Estimates for ideal, clean interfaces

According to ML-r²SCAN+rVV10, a film of HoRh (110) (Pm-3m) on ZrTe (11-20) (P-6m2) has a work per unit area to separate the interface into two free surfaces of 2.1 J/m^2.
According to ML-r²SCAN+rVV10, a film of LiZn (100) (Fd-3m) on SrF2 (111) (Fm-3m) (remark: this method failed a lab check: work of separation) has a work per unit area to separate the interface into two free surfaces of 0.5 J/m^2.
At the ML-r²SCAN+rVV10 level, a film of Hf (10-11) (P63/mmc) on Bi2Te3 (0001) (R-3m) (remark: this method failed a lab check: work of separation) shows a work per unit area to separate the interface into two free surfaces of 2.1 J/m^2.
According to ML-r²SCAN+rVV10, Fm-3m LaSe(100) on Fm-3m Mg2Ge(110) (remark: this method failed a lab check: work of separation) has a work per unit area to separate the interface into two free surfaces of 1.2 J/m^2.
According to ML-r²SCAN+rVV10, P63/mmc Os(0001) on Pnma Ni2Si(001) has a work per unit area to separate the interface into two free surfaces of 4.9 J/m^2.
At the ML-r²SCAN+rVV10 level, a film of Sc2C (0001) (P-3m1) on MoC (11-20) (P-6m2) shows a work per unit area to separate the interface into two free surfaces of 3.4 J/m^2.
At the ML-r²SCAN+rVV10 level, the Mo2N (001) (anti-anatase structure)/Ce (111) interface (remark: this method has passed no lab check, and failed one on pairs that react) shows a reversible work per unit area to separate the interface into two free surfaces of 3.2 J/m^2.
At the ML-r²SCAN+rVV10 level, a film of IrO2 (110) (P42/mnm) on Ta5B6 (010) (Cmmm) shows a work per unit area to separate the interface into two free surfaces of 4 J/m^2.
At the ML-r²SCAN+rVV10 level, Cmcm ZrSi(001) on P63/mmc Ru(10-11) shows a work per unit area to separate the interface into two free surfaces of 4.8 J/m^2.
At the ML-r²SCAN+rVV10 level, a film of Ni3Sn4 (001) (C2/m) on LaSF (001) (P4/nmm) (remark: this method failed a lab check: work of separation) shows a work per unit area to separate the interface into two free surfaces of 0.9 J/m^2.
According to ML-r²SCAN+rVV10, the Y2Si2O7 (111) (thortveitite structure)/Ni (001) interface (remark: this method failed a lab check: a work of adhesion's change between two substrates) has a reversible work per unit area to separate the interface into two free surfaces of 1.2 J/m^2.
According to ML-r²SCAN+rVV10, a film of AuI (001) (P42/ncm) on HfS2 (0001) (P-3m1) has a work per unit area to separate the interface into two free surfaces of 0.2 J/m^2.
According to ML-r²SCAN+rVV10, P6/mmm YbSi2(10-11) on Pnma GdScO3(100) (remark: this method failed a lab check: work of separation) has a work per unit area to separate the interface into two free surfaces of 1.3 J/m^2.
According to ML-r²SCAN+rVV10, a film of ScPt (110) (Pm-3m) on Al (100) (Fm-3m) has a work per unit area to separate the interface into two free surfaces of 2.9 J/m^2.
At the ML-r²SCAN+rVV10 level, a film of Ni2Si (001) (Pnma) on Pd (100) (Fm-3m) shows a work per unit area to separate the interface into two free surfaces of 4.3 J/m^2.
At the ML-r²SCAN+rVV10 level, Fm-3m Cs2SnCl6(111) on P-3m1 La2O2S(0001) shows a work per unit area to separate the interface into two free surfaces of 0.4 J/m^2.
At the ML-r²SCAN+rVV10 level, the Ca-terminated CaTiO3 (010) (orthorhombic perovskite structure)/Ni (111) interface (remark: this method failed a lab check: a work of adhesion's change between two substrates) shows a reversible work per unit area to separate the interface into two free surfaces of 1.2 J/m^2.
According to ML-r²SCAN+rVV10, a film of NiGe (101) (Pnma) on HoMg (110) (Pm-3m) has a work per unit area to separate the interface into two free surfaces of 2.9 J/m^2.
According to ML-r²SCAN+rVV10, a film of HfB12 (111) (Fm-3m) on W (111) (Im-3m) has a work per unit area to separate the interface into two free surfaces of 5.8 J/m^2.
According to ML-r²SCAN+rVV10, Im-3m V(110) on R-3m CaCN2(01-12) (remark: this method failed a lab check: work of separation) has a work per unit area to separate the interface into two free surfaces of 1.4 J/m^2.
According to ML-r²SCAN+rVV10, a film of LaTe (100) (Fm-3m) on BaTe (100) (Fm-3m) (remark: this method failed a lab check: work of separation) has a work per unit area to separate the interface into two free surfaces of 0.5 J/m^2.
At the ML-r²SCAN+rVV10 level, a film of Hf3Te2 (001) (I4/mmm) on ZnGeP2 (110) (I-42d) (remark: this method failed a lab check: work of separation) shows a work per unit area to separate the interface into two free surfaces of 0.4 J/m^2.
According to ML-r²SCAN+rVV10, a film of RuAl (110) (Pm-3m) on SrSnO3 (001) (Pnma) (remark: this method failed a lab check: work of separation) has a work per unit area to separate the interface into two free surfaces of 2.4 J/m^2.
According to ML-r²SCAN+rVV10, a film of Pd3Te2 (021) (Cmcm) on Ru5Si3 (010) (Pbam) has a work per unit area to separate the interface into two free surfaces of 2.8 J/m^2.
At the ML-r²SCAN+rVV10 level, Pmmn TaNi3(010) on Pmmn RuB2(100) shows a work per unit area to separate the interface into two free surfaces of 5.3 J/m^2.
At the ML-r²SCAN+rVV10 level, a film of TiO2 (110) (P42/mnm) on CuInO2 (01-12) (R-3m) shows a work per unit area to separate the interface into two free surfaces of 0.6 J/m^2.
According to ML-r²SCAN+rVV10, a film of Ru5Si3 (100) (Pbam) on SrCaSi (001) (Pnma) (remark: this method failed a lab check: work of separation) has a work per unit area to separate the interface into two free surfaces of 2.7 J/m^2.
At the ML-r²SCAN+rVV10 level, a film of NbIr (101) (P4/mmm) on NbAs (001) (I41md) shows a work per unit area to separate the interface into two free surfaces of 4.6 J/m^2.
At the ML-r²SCAN+rVV10 level, a film of WTe2 (001) (Pmn21) on Zr2Se (010) (Pnnm) shows a work per unit area to separate the interface into two free surfaces of 1.4 J/m^2.
According to ML-r²SCAN+rVV10, P-3m1 HfTe2(0001) on Pm-3m MgAg(100) has a work per unit area to separate the interface into two free surfaces of 0.9 J/m^2.
According to ML-r²SCAN+rVV10, P-3m1 SrMg2Bi2(0001) on R-3c NaNO3(0001) has a work per unit area to separate the interface into two free surfaces of 0.6 J/m^2.
According to ML-r²SCAN+rVV10, a film of Nb3Sn (100) (Pm-3n) on LiO (11-20) (P63/mmc) (remark: this method failed a lab check: work of separation) has a work per unit area to separate the interface into two free surfaces of 6 J/m^2.